Within ML-r2SCAN+rVV10, a neutral missing Mg atom (v_Mg) in Mg3Nb2Ir2Pt intermetallic (space group Cm) (at the Mg-rich extreme) is found to have a formation energy E_f of 1.96 eV.

Within ML-r2SCAN meta-GGA, Fe0.86Co0.06P0.08 metallic glass (remark: a learned potential made the glass; the modulus is about 15% above a fully relaxed glass's) is found to have a Young's modulus of 147 GPa.

Within ML-HSE06 hybrid DFT, C5H3Cl2SrI2N (space group C2/c) is found to have a predicted band gap of 4.10 eV.

Within ML-r2SCAN meta-GGA, Sr4TaNbIn2O12 (space group Cc) is found to have an average linear thermal expansion coefficient at 300 K of 8.4 ppm/°C.

Within ML-r2SCAN+rVV10 with HSE06 band edges, As on Si's site in Si2Se3S (space group Cm) (remark: further charges may be stable) is found to have a (+1/0) donor level above the valence band of 1.08 eV.

Within ML-r2SCAN meta-GGA, a (1 3 1)-oriented surface of TiSn9 intermetallic (space group Cmmm) is found to have a γ_surf of 0.52 J/m2.

A (1 1 0)-oriented surface of cadmium zinc tungsten oxide (Cd2ZnWO6) (space group Fm-3m) was studied in an ML model of the study of adsorption in HSE06+D4 (starting from r2SCAN's structures), where its HSE06-D4 adsorption energy of OH equals 1.25 eV.

Within ML-r2SCAN+rVV10 with HSE06 band edges, P4/mmm CoPt(001) on P-3m1 CaZn2As2(0001) (remark: this method failed a lab check) is found to have an n-type Schottky barrier of 0.71 eV.

In0.25Ga0.75N/In0.125Al0.8125Ga0.0625N on Al0.75Ga0.25N(0001) was studied in ML-HSE06 + SOC (remark: this method failed a lab check), where its VBO (In0.25Ga0.75N relative to In0.125Al0.8125Ga0.0625N) equals 0.76 eV.

lutetium nickel boride (LuNiB4) (space group P2) was studied in ML-DFT-LDA, where its bulk modulus K equals 228 GPa.

Within ML-r2SCAN+rVV10, a film of tetragonal InGaSb2(100) [zincblende (110)] on tetragonal MgF2(110) (remark: this method failed a lab check) is found to have a work of separation W_sep of 0.37 J/m2.

Within ML-r2SCAN+rVV10 with HSE06 band edges, hexagonal AlN(11-20) contacted by trigonal TiTe2(0001) (remark: this method failed a lab check) is found to have an n-type Schottky barrier of 3.92 eV.

strontium calcium tin telluride (SrCa2SnTe4) (space group I4/mmm) was studied in ML-r2SCAN+rVV10, quasi-harmonic to first order, where its mean linear thermal expansion coefficient at 300 K from r2SCAN equals 16.8 ppm/°C.

TiGa5FeCo8Ag5 (space group R-3m) was studied in ML-r2SCAN meta-GGA, where its enthalpy of formation equals -0.06 eV/atom.

Within ML-r2SCAN meta-GGA, SiO2/HfO2 (amorphous, oxide dipole layer with Rb/Y = 75/25) (remark: a learned potential made the glass; this method failed a lab check; the HfO2 is largely crystalline) is found to have a gate threshold voltage shift of -1.736 V.

amorphous Nb80Ti11Co9 oxide was studied in ML-r2SCAN with HSE06's shift (remark: a learned potential made the glass; this method failed a lab check), where its predicted Tauc bandgap E_g equals 4.09 eV.

Within ML-r2SCAN+rVV10, 1L WS2 on a Ta2Se electrode is found to have an unrelaxed interfacial cleavage energy of 0.34 J/m2.

amorphous Zr98Sr2 oxide was studied in ML-r2SCAN+rVV10 (remark: a learned potential made the glass), where its energy of formation from the elements equals -3.66 eV/atom.

Mn9Pd8W3Au12 intermetallic (space group C2/m) was studied in ML-r2SCAN meta-GGA, where its shear elastic modulus equals 49 GPa.

γ-Bi2MoO6(120)/rhombohedral InSe(0001) was studied in ML-r2SCAN+rVV10 with HSE06 band edges, where its VBO (Bi2MoO6 relative to InSe) equals -1.53 eV.

Within ML-r2SCAN+rVV10 with HSE06 band edges, P63/mmc Ru(0001) on Pm-3m Mg3NF3(100) (remark: this method failed a lab check) is found to have an n-type Schottky barrier of 2.60 eV.

Within ML-DD-RSH-CAM, a N dopant on a S site (N_S) in barium sulphide (space group Fm-3m) (remark: further charges may be stable) is found to have a (0/-1) acceptor level above the valence band of 2.82 eV.

TaWMo2 intermetallic (space group Amm2) was studied in ML-r2SCAN, from the Fermi surface, where its ⟨ω_p⟩ equals 7.00 eV.

Within ML-r2SCAN and HSE06, K3Mg4NpSn2F24 (space group Cm) is found to have an optical permittivity ε_opt of 2.00.